Surrogate-model predictions

{"compound": "FeAl3Si2(001) deposited on ScNiSb(100)", "method": "ML-estimated r²SCAN+rVV10", "remark": "this method failed a lab check: work of separation", "work of separation (WoS) [J/m^2]": 2.6}